Estimates, from a fitted model

# ML-estimated thermal conductivity [W m⁻¹ K⁻¹]; ML-estimated Debye temperature [kelvin]; ML-estimated polycrystalline bulk modulus [GPa]; ML-estimated enthalpy of formation from the elements [eV per atom]; ML-estimated volume per atom [Å³]
Ga0.01In0.99S: 3.27 210 36 -0.70 23.3
Cs2Mn2Ag3Br9: 0.317 108 13 -1.17 32.8
K3OsSe13: 0.72 154 16 -0.47 28.5
NaCaF3 (Pm-3m): 3.62 461 56 -3.71 14.05
Cu3NbS3.94Se0.06: 3.84 289 43 -0.71 20.4
Tl3LiTe2: 0.50 112 22 -0.46 29.9
Na0.9K3Be2Ag0.1F8: 1.51 345 35 -3.29 14.20
Cs3Bi2Br6Cl3 (P-3m1): 0.225 127 13 -1.45 37.0